Machine-learning estimates, not calculations

the tetragonal Co2B(101)/hexagonal BN(0001) interface was studied in ML-estimated r2SCAN+rVV10 (remark: this method failed a lab check: work of separation), where its separation work equals 0.4 J/m2.